compound  space group  theory  remark  result
AlAs0.8125P0.1875/AlAs0.3125P0.6875 on GaAs(001)  -  ML-HSE06+SOC  this method failed a lab check  conduction band discontinuity ΔE$_{c}$ (positive if higher in the second layer) -0.2 eV
K$_{2}$LiSb$_{3}$O$_{9}$  P$\bar{3}$  ML-HSE06  -  estimated band gap 4.3 eV
film of RuS$_{2}$(100) on HfS$_{2}$(0001)  -  ML-r2SCAN+rVV10 with HSE06 band edges  -  valence band discontinuity ΔE$_{v}$ (positive if higher in the film) 0.5 eV
film of hexagonal NbN(10$\bar{1}$0) on TaB(010)  -  ML-r2SCAN+rVV10  this method failed a lab check  separation work 4.6 J m⁻²